Machine-learning estimates, not calculations

Calculations on an anti-ThCr2Si2-type Gd2BiO2(103)/high-temperature BaGeO3(001) junction with ML-estimated r2SCAN+rVV10 (remark: this method failed a lab check: work of separation) yield an ideal work of separation (W_sep) of 1.2 J/m². With ML-estimated r2SCAN+rVV10, we obtain for a cubic YbHg(110)/trigonal Ti6O(0001) junction an ideal work of separation (W_sep) of 2.9 J/m². Calculations on P6/mmm TaB2(10-11) on Pmmn Cu3Ge(001) with ML-estimated r2SCAN+rVV10 yield an ideal work of separation (W_sep) of 2.4 J/m². Calculations on a B1 HoS(100)/orthorhombic Ta3S2(010) junction with ML-estimated r2SCAN+rVV10 yield an ideal work of separation (W_sep) of 0.8 J/m². Calculations on Pm-3m TbZn(100) on Fd-3m Ge(111) with ML-estimated r2SCAN+rVV10 (remark: this method failed a lab check: work of separation) yield an ideal work of separation (W_sep) of 2.6 J/m². Calculations on a trigonal Sc2C(0001)/1:2 ordered perovskite Ba3MgNb2O9(01-11) junction with ML-estimated r2SCAN+rVV10 (remark: this method failed a lab check: work of separation) yield an ideal work of separation (W_sep) of 2.5 J/m². With ML-estimated r2SCAN+rVV10, we obtain for a MgCu2-type YPt2(110)/face-centered cubic Au(111) junction an ideal work of separation (W_sep) of 2.6 J/m². Calculations on a cubic HoTl(111)/rock-salt NbN(100) junction with ML-estimated r2SCAN+rVV10 yield an ideal work of separation (W_sep) of 1.9 J/m². With ML-estimated r2SCAN+rVV10, we obtain for a trigonal MgCl2(0001)/cubic SrO(100) junction an ideal work of separation (W_sep) of 0.2 J/m². With ML-estimated r2SCAN+rVV10, we obtain for an Y(0001)/Ni2B(101) stack (remark: this method has passed no lab check, and failed one on pairs that react) a separation work of 4.2 J/m². With ML-estimated r2SCAN+rVV10, we obtain for Pm-3m HoMg(100) on Pnma HfSi(210) an ideal work of separation (W_sep) of 2.5 J/m². Calculations on a rhombohedral PdCoO2(0001)/FeB-type TiB(101) junction with ML-estimated r2SCAN+rVV10 yield an ideal work of separation (W_sep) of 5.9 J/m². Calculations on a cubic HfN(100)/zinc-blende BN(100) junction with ML-estimated r2SCAN+rVV10 (remark: this method failed a lab check: work of separation) yield an ideal work of separation (W_sep) of 3 J/m². Calculations on a cubic ZnAl2O4(100)/cubic MgS(100) junction with ML-estimated r2SCAN+rVV10 yield an ideal work of separation (W_sep) of 1.4 J/m². With ML-estimated r2SCAN+rVV10, we obtain for a tetragonal CuAl2(110)/rhombohedral YOF(0001) junction (remark: this method failed a lab check: work of separation) an ideal work of separation (W_sep) of 0.5 J/m². With ML-estimated r2SCAN+rVV10, we obtain for I4/mmm TiGa3(101) on Fm-3m ScS(100) an ideal work of separation (W_sep) of 1.2 J/m².